Surrogate-model predictions

| formula | theory | remark | work of interfacial separation [J m-2] |
|---|---|---|---|
| cubic cesium hydride (100)/orthorhombic calcium sulfate (010) interface | ML-estimated r2SCAN+rVV10 | - | 0.35 |
| cubic argon (110)/tetragonal platinum(II) sulfide (101) interface | ML-estimated r2SCAN+rVV10 | - | 0.14 |
| Pnma NiGe(101) on Fd-3m HfW2(110) | ML-estimated r2SCAN+rVV10 | - | 4.38 |
| P-6m2 MoC(10-10) on I-4 Ni3P(110) | ML-estimated r2SCAN+rVV10 | - | 3.44 |
| hexagonal titanium diboride (10-11)/β-Mo2N (100) interface | ML-estimated r2SCAN+rVV10 | - | 3.65 |
| fcc gold (111)/orthorhombic platinum tetrafluoride (100) interface | ML-estimated r2SCAN+rVV10 | this method failed a lab check: work of separation | 1.05 |
| rhombohedral HgIn (11-20)/CaCu5-type ThIr5 (10-10) interface | ML-estimated r2SCAN+rVV10 | - | 2.51 |
| orthorhombic zirconium pentatelluride (010)/cubic sodium selenide (111) interface | ML-estimated r2SCAN+rVV10 | this method failed a lab check: work of separation | 0.23 |
| P4/mmm TiAl(101) on Immm Na2PtO2(011) | ML-estimated r2SCAN+rVV10 | this method failed a lab check: work of separation | 0.83 |
| I-4 Zr3Te(100) on P4/nmm ZrSiS(001) | ML-estimated r2SCAN+rVV10 | - | 1.76 |
| hexagonal nickel arsenide (10-10)/orthorhombic Nb3B4 (101) interface | ML-estimated r2SCAN+rVV10 | - | 2.83 |
| hexagonal Pm (0001)/cubic MgAu (100) interface | ML-estimated r2SCAN+rVV10 | - | 2.63 |
| cubic Nb3Pt (110)/monoclinic niobium triselenide (001) interface | ML-estimated r2SCAN+rVV10 | - | 3.29 |
| I4/mcm Ta2Ni(101) on I4/m Hf5Te4(110) | ML-estimated r2SCAN+rVV10 | - | 2.31 |
| P6/mmm TiB2(0001) on P-3m1 Ba5Ta4O15(0001) | ML-estimated r2SCAN+rVV10 | this method failed a lab check: work of separation | 0.85 |
| anti-ThCr2Si2-type Gd2BiO2 (101)/cubic rubidium iodide (100) interface | ML-estimated r2SCAN+rVV10 | this method failed a lab check: work of separation | 0.44 |
| R-3c PrAlO3(11-20) on P31c Ge3N4(10-10) | ML-estimated r2SCAN+rVV10 | - | 2.09 |
| palmierite-type strontium orthovanadate (0001)/trigonal SrMg2Bi2 (0001) interface | ML-estimated r2SCAN+rVV10 | - | 0.9 |
| bcc sodium (110)/trigonal GST (0001) interface | ML-estimated r2SCAN+rVV10 | this method failed a lab check: work of separation | 0.87 |
| C40 tantalum digermanide (0001)/rhombohedral cadmium chloride (0001) interface | ML-estimated r2SCAN+rVV10 | this method failed a lab check: work of separation | 0.51 |
| P-3m1 MgAl2C2(10-11) on F-43m InSb(100) | ML-estimated r2SCAN+rVV10 | - | 0.92 |
| orthorhombic Ru5Si3 (010)/AlB2-type ThNi2 (10-10) interface | ML-estimated r2SCAN+rVV10 | - | 4.91 |
| tetragonal Ti5Se4 (110)/cubic lutetium titanate (110) interface | ML-estimated r2SCAN+rVV10 | this method failed a lab check: work of separation | 1.01 |
| L12 ThRh3 (100)/tetragonal Na2HgO2 (001) interface | ML-estimated r2SCAN+rVV10 | this method failed a lab check: work of separation | 0.99 |